Surrogate-model predictions.

According to an ML model of a learned potential, amorphous As95W5 oxide has a mass density ρm of 3.68 g/cm^3.

At the ML model of a learned potential level, Ge43Si14Se26Te17 glass shows a mass density ρm of 4.49 g/cm^3.

At the ML model of a learned potential level, 89.5SiO2-6.6Al2O3-3.9Y2O3 glass (mol%) shows a mass density ρm of 2.41 g/cm^3.

At the ML model of a learned potential level, Si0.48Ti0.4Al0.12O1.316N0.416 glass shows a mass density ρm of 3.16 g/cm^3.

According to an ML model of a learned potential, As23Ga12S65 glass has a mass density ρm of 2.95 g/cm^3.

According to an ML model of a learned potential, amorphous Sb79Ta21 oxynitride with 9% N has a mass density ρm of 5.45 g/cm^3.

At the ML model of a learned potential level, amorphous Si88Sr12 oxynitride with 20% N shows a mass density ρm of 2.71 g/cm^3.

According to an ML model of a learned potential, amorphous As45Ga55 has a mass density ρm of 4.80 g/cm^3.

At the ML model of a learned potential level, amorphous Si70Al26Sr4 oxynitride with 21% N shows a mass density ρm of 2.65 g/cm^3.

At the ML model of a learned potential level, amorphous Si8Sb14Se78 shows a mass density ρm of 4.32 g/cm^3.

At the ML model of a learned potential level, 58.3La2O3–26.9Ga2O3–14.8TiO2 glass (mol%) shows a mass density ρm of 5.50 g/cm^3.

According to an ML model of a learned potential, amorphous As70Sc20La10 oxide has a mass density ρm of 3.95 g/cm^3.

At the ML model of a learned potential level, Si0.81Sr0.11Al0.08O1.126N0.483 glass shows a mass density ρm of 2.81 g/cm^3.

At the ML model of a learned potential level, 70SiO2–22SrO–8TiO2 glass (mol%) shows a mass density ρm of 2.82 g/cm^3.

According to an ML model of a learned potential, 43.9La2O3–56.1SiO2 glass (mol%) has a mass density ρm of 5.03 g/cm^3.

According to an ML model of a learned potential, 52.1MgO–43.8SrO–4.2La2O3 glass (mol%) has a mass density ρm of 3.96 g/cm^3.